compound & space group & method & shear modulus G [GPa] \\
\hline
Na3Sb & Fm-3m & ML-r2SCAN+rVV10 & 15.3 \\